Within ML-r²SCAN, the (11-20) surface of Cs4RbYF8 in R3m is found to have an ionization energy of 6.2 eV. Within ML-r²SCAN, the (10-1) surface of CaSrAsInO6 in Pc is found to have an ionization energy of 6.0 eV. The (310) surface of RbMgPO4 in Pnma was studied in ML-r²SCAN, where its ionization energy equals 5.7 eV. A (13-1)-oriented surface of SbScTe3 in #10 was studied in ML-r2SCAN+rVV10, where its ionization energy equals 5.0 eV. Within ML-r²SCAN, the (10-1) surface of SrZr2BeB4S12 in Pc is found to have an ionization energy of 5.9 eV. The (010) surface of Ni4P4O11Se in P-1 was studied in ML-r2SCAN+D4, where its ionization energy equals 6.2 eV. A (31-2)-oriented surface of Ca4BaS5 in #12 was studied in ML-r²SCAN, where its ionization energy equals 4.8 eV. Within ML-r2SCAN+U+rVV10, a (010)-oriented surface of OsVO5H in #62 is found to have an ionization energy of 6.1 eV.